Approximate values: calculated results with some random noise added.

With the approximate r2SCAN meta-GGA functional, the segregation energy from bulk Si for an interfacial Zn_Ge or Zn_Si defect in the Si0.5Ge0.5/Si(111) heterostructure (impurity sheet density 1.95×10¹⁴ cm⁻²) (remark: the alloy is an ordered stand-in) works out to about -0.4 eV.
Method: approximate HSE06 hybrid DFT; property: segregation energy from bulk Ge; structure: Sn substituting for Ge or Si at the Ge/Si(001) heterointerface (impurity sheet density 1.69×10¹⁴ cm⁻²); value: 0.03 eV.
In approximate HSE06 hybrid DFT, the segregation energy from bulk GaAs associated with Mg substituting for Al or Ga at the AlAs/GaAs(001) interface (impurity sheet density 1.56×10¹⁴ cm⁻²) is 0.1 eV.
Entry for B substituting for Ge or Si at the Ge/Si(001) heterointerface (impurity sheet density 0.84×10¹⁴ cm⁻²): approximate r2SCAN meta-GGA segregation energy from bulk Si = -0.30 eV.
This section concerns substitutional N on the P site at the In0.5Al0.5P/In0.5Ga0.5P(001) interface (impurity sheet density 1.55×10¹⁴ cm⁻²), whose segregation energy from bulk In0.5Al0.5P in approximate r2SCAN meta-GGA is 0.03 eV.
For reference, the approximate r2SCAN meta-GGA segregation energy from bulk GaSb for substitutional Ge on the Ga site at the InAs/GaSb(001) interface (impurity sheet density 1.33×10¹⁴ cm⁻²) is 0.0 eV.
We consider an interfacial Sn_Ge or Sn_Si defect in the Si0.5Ge0.5/Si(001) heterostructure (impurity sheet density 1.69×10¹⁴ cm⁻²) (remark: the alloy is an ordered stand-in), for which the approximate HSE06 hybrid DFT segregation energy from bulk Si0.5Ge0.5 is 0.0 eV.
Going by approximate HSE06 hybrid DFT, the segregation energy from bulk Si0.5Ge0.5 for the Li interstitial at the interface between Si0.5Ge0.5 and the Ge(001) substrate (impurity sheet density 1.55×10¹⁴ cm⁻²) (remark: the alloy is an ordered stand-in) should be 0.02 eV.
The segregation energy from bulk Si0.75Ge0.25 obtained with approximate r2SCAN meta-GGA for an interfacial Te_Ge or Te_Si defect in the Si0.75Ge0.25/Si(001) heterostructure (impurity sheet density 0.84×10¹⁴ cm⁻²) (remark: the alloy is an ordered stand-in) is 0.0 eV.
What does approximate r2SCAN meta-GGA give for the segregation energy from bulk Ge of selenium replacing germanium or silicon at the interface between the Ge layer and the Si0.25Ge0.75(001) substrate (impurity sheet density 0.79×10¹⁴ cm⁻²) (remark: the alloy is an ordered stand-in)? -0.1 eV.
Within the approximate r2SCAN meta-GGA approximation, the segregation energy from bulk Si0.75Ge0.25 for the Cu interstitial at the interface between Si0.75Ge0.25 and the Si(001) substrate (impurity sheet density 1.69×10¹⁴ cm⁻²) (remark: the alloy is an ordered stand-in) takes the value about -0.1 eV.
Going by approximate r2SCAN meta-GGA, the segregation energy from bulk AlN for C in place of N at the interface of AlN on GaN(0001) (2.85×10¹⁴ per cm²) should be -1.30 eV.
Going by approximate r2SCAN meta-GGA, the segregation energy from bulk GaAs for Te substituting for As or P at the In0.5Ga0.5P/GaAs(001) interface (impurity sheet density 0.78×10¹⁴ cm⁻²) should be -0.02 eV.
Checked the approximate r2SCAN meta-GGA segregation energy from bulk GaAs for substitutional P on the As site at the Al0.25Ga0.75As/GaAs(001) interface (impurity sheet density 1.56×10¹⁴ cm⁻²) and got -0.01 eV.
Method: approximate r2SCAN meta-GGA; property: segregation energy from bulk Si0.5Ge0.5; structure: substitutional S on Ge or Si sites at the Si0.5Ge0.5/Ge(001) interface (impurity sheet density 0.78×10¹⁴ cm⁻²) (remark: the alloy is an ordered stand-in); value: 0.05 eV.
Based on approximate r2SCAN meta-GGA, the segregation energy from bulk Al0.25Ga0.75N for an interstitial fluorine atom at the interface of Al0.25Ga0.75N grown on (0001)-oriented GaN (impurity sheet density 0.95×10¹⁴ cm⁻²) is estimated at -0.07 eV.
Approximate HSE06 hybrid DFT segregation energy from bulk GaAs for Mg substituting for Ga or In at the In0.25Ga0.75As/GaAs(001) interface (impurity sheet density 1.56×10¹⁴ cm⁻²): about -0.27 eV.
Note on substitutional Ge on the Si site at the GaP/Si(001) interface (impurity sheet density 1.69×10¹⁴ cm⁻²): segregation energy from bulk Si with approximate HSE06 hybrid DFT is about -0.08 eV.
